{"compound": "Ba₆TiZn₂GeN₈", "space_group": "P6̄m2", "method": "ML-r2SCAN", "vibrational free energy (298 K) [meV/atom]": 1}
{"compound": "Mg₃Sn₅", "space_group": "Cmcm", "method": "ML-r2SCAN", "vibrational free energy (298 K) [meV/atom]": -53}
{"compound": "CdZn₂WN₄", "space_group": "Pmn2₁", "method": "ML-r2SCAN", "vibrational free energy (298 K) [meV/atom]": 33}
{"compound": "Na7MgGa2F15", "space_group": "Pnma", "method": "ML-r2SCAN", "vibrational free energy (298 K) [meV/atom]": 13}
{"compound": "NbMo₂Fe₉", "space_group": "P2", "method": "ML-r2SCAN", "vibrational free energy (298 K) [meV/atom]": -2}
{"compound": "LaAlN2", "space_group": "P212121", "method": "ML-r2SCAN", "vibrational free energy (298 K) [meV/atom]": 43}
{"compound": "RbNi₂F₆", "space_group": "Fd3̄m", "method": "ML-r2SCAN+U", "vibrational free energy (298 K) [meV/atom]": 5}
{"compound": "Rb₂AgI", "space_group": "P4/mmm", "method": "ML-r2SCAN+rVV10", "vibrational free energy (298 K) [meV/atom]": -100}
{"compound": "Li₃BiS₃", "space_group": "Pna2₁", "method": "ML-r2SCAN", "vibrational free energy (298 K) [meV/atom]": -2}
{"compound": "NaScCr₂O₈", "space_group": "I4̄m2", "method": "ML-r2SCAN", "vibrational free energy (298 K) [meV/atom]": 46}
{"compound": "BaAu2GeSe3S", "space_group": "P1", "method": "ML-r2SCAN+rVV10", "vibrational free energy (298 K) [meV/atom]": -51}
{"compound": "Cu₃O₂Cl₂", "space_group": "P2₁/c", "method": "ML-r2SCAN", "vibrational free energy (298 K) [meV/atom]": 7}
{"compound": "Cs₂Hf₃OF₁₂", "space_group": "R3̄m", "method": "ML-r2SCAN", "vibrational free energy (298 K) [meV/atom]": 9}
{"compound": "La₃(TeO₆)(AlO₃)", "space_group": "P4̄m2", "method": "ML-r2SCAN", "vibrational free energy (298 K) [meV/atom]": 35}
{"compound": "magnesium iodate", "space_group": "Pnma", "method": "ML-r2SCAN", "vibrational free energy (298 K) [meV/atom]": 34}
{"compound": "MgZn₄In₂Te₄S₄", "space_group": "P2₁", "method": "ML-r2SCAN+rVV10", "vibrational free energy (298 K) [meV/atom]": -30}
{"compound": "ErCuO₃", "space_group": "Pnma", "method": "ML-r2SCAN", "vibrational free energy (298 K) [meV/atom]": 36}
{"compound": "SrNiIn₂", "space_group": "Cmcm", "method": "ML-r2SCAN", "vibrational free energy (298 K) [meV/atom]": -50}
{"compound": "C₁₄H₁₀Cl₂N₂O", "space_group": "P1̄", "method": "ML-r2SCAN+rVV10", "vibrational free energy (298 K) [meV/atom]": 180}
{"compound": "TiGeO₄", "space_group": "C2/m", "method": "ML-r2SCAN+rVV10", "vibrational free energy (298 K) [meV/atom]": 60}
{"compound": "Na2Gd2Ti3O10", "space_group": "I4/mmm", "method": "ML-r2SCAN+U+rVV10", "vibrational free energy (298 K) [meV/atom]": 31}
{"compound": "Pt₂I₅", "space_group": "P2₁/m", "method": "ML-r2SCAN+rVV10", "vibrational free energy (298 K) [meV/atom]": -68}
{"compound": "Ga3CuSi3Pd", "space_group": "Pmmn", "method": "ML-r2SCAN", "vibrational free energy (298 K) [meV/atom]": -11}
{"compound": "CsKSrY₃F₁₃", "space_group": "P2₁/c", "method": "ML-r2SCAN", "vibrational free energy (298 K) [meV/atom]": 2}
{"compound": "Sr₃Ho₂Cu₂PtO₁₀", "space_group": "C2/m", "method": "ML-r2SCAN", "vibrational free energy (298 K) [meV/atom]": 21}
{"compound": "Ba₃ZrS₅", "space_group": "I4/mcm", "method": "ML-r2SCAN+rVV10", "vibrational free energy (298 K) [meV/atom]": -34}
{"compound": "Ag₂TeCl₆", "space_group": "R3̄", "method": "ML-r2SCAN+rVV10", "vibrational free energy (298 K) [meV/atom]": -51}
{"compound": "Fr₂NaVCl₆", "space_group": "Fm3̄m", "method": "ML-r2SCAN+U+rVV10", "vibrational free energy (298 K) [meV/atom]": -43}
{"compound": "CaHf₃Ti₂Te₈", "space_group": "P4₂/mmc", "method": "ML-r2SCAN+rVV10", "vibrational free energy (298 K) [meV/atom]": -47}
{"compound": "zirconium(IV) carbonate", "space_group": "P2₁/c", "method": "ML-r2SCAN", "vibrational free energy (298 K) [meV/atom]": 85}
{"compound": "LiZnF₃", "space_group": "Pnma", "method": "ML-r2SCAN", "vibrational free energy (298 K) [meV/atom]": 19}
{"compound": "Y₂La₃O₈", "space_group": "C2/m", "method": "ML-r2SCAN", "vibrational free energy (298 K) [meV/atom]": 14}